Surrogate-model predictions

crystal	symmetry	system	method	remark	result
orthorhombic HfO₂	Pca2₁, no. 29	complex formed by interstitial Fe and substitutional Na on the Hf site	estimated HSE06	shallow levels aren't counted	(3−/5−) thermodynamic transition level above the valence band edge 5.87 eV
MgO	Fm-3m	As on Mg's site next to interstitial Mn	estimated HSE06	shallow levels aren't counted	(+/0) thermodynamic transition level above the valence band edge 4.26 eV
GaN	-	complex formed by substitutional Hf on the Ga site and substitutional Ge on the Ga site	ML-HSE06	shallow levels aren't counted	(2+/0) thermodynamic transition level above the valence band edge 3.19 eV
wurtzite ZnO	P63mc	interstitial Cu next to interstitial H	ML-estimated HSE06	shallow levels aren't counted	(3+/2+) thermodynamic transition level above the valence band edge 0.33 eV
hexagonal La₂O₃	P3̄m1, no. 164	complex formed by substitutional Zr on the La site and substitutional Lu on the La site	surrogate HSE06	shallow levels aren't counted	(2+/+) thermodynamic transition level above the valence band edge 0.44 eV
4H-SiC	-	complex formed by substitutional Mg on the Si site and substitutional As on the Si site	surrogate HSE06	shallow levels aren't counted	(+/0) thermodynamic transition level above the valence band edge 0.31 eV
cubic C	Fd3̄m, no. 227	complex formed by interstitial Cr and Pd at a substitutional site	estimated HSE06	shallow levels aren't counted	(0/−) thermodynamic transition level above the valence band edge 4.22 eV
beta-Ga2O3	C2/m	Ti on Ga's site next to interstitial H	estimated HSE06	shallow levels aren't counted	(2+/+) thermodynamic transition level above the valence band edge 3.12 eV
α-quartz SiO2	P3221	As on Si's site next to Te on O's site	ML-HSE06	shallow levels aren't counted	(2+/+) thermodynamic transition level above the valence band edge 0.31 eV
AlN	-	complex formed by substitutional Te on the N site and substitutional Mg on the Al site	surrogate HSE06	shallow levels aren't counted	(3+/2+) thermodynamic transition level above the valence band edge 0.36 eV
CdTe	-	complex formed by interstitial Mn and a native Cd interstitial	surrogate HSE06	shallow levels aren't counted	(3+/2+) thermodynamic transition level above the valence band edge 0.68 eV
c-BN	-	complex formed by substitutional Zr on the B site and substitutional Mg on the B site	ML-estimated HSE06	shallow levels aren't counted	(+/0) thermodynamic transition level above the valence band edge 0.45 eV
bixbyite In₂O₃	-	complex formed by interstitial F and substitutional Ca on the In site	surrogate HSE06	shallow levels aren't counted	(0/−) thermodynamic transition level above the valence band edge 0.9 eV
sapphire (Al₂O₃)	-	complex formed by substitutional Sn on the Al site and substitutional C on the O site	estimated HSE06	shallow levels aren't counted	(5+/4+) thermodynamic transition level above the valence band edge 1.11 eV
GaAs	-	complex formed by a Ga-on-As antisite and substitutional C on the Ga site	estimated HSE06	shallow levels aren't counted	(0/−) thermodynamic transition level above the valence band edge 0.47 eV
monoclinic ZrO₂	P2₁/c, no. 14	complex formed by substitutional Si on the Zr site and substitutional P on the Zr site	ML-predicted HSE06	shallow levels aren't counted	(2+/+) thermodynamic transition level above the valence band edge 0.69 eV
zinc-blende InP	F-43m	Ba on In's site next to P on In's site	ML-estimated HSE06	shallow levels aren't counted	(+/0) thermodynamic transition level above the valence band edge 1.29 eV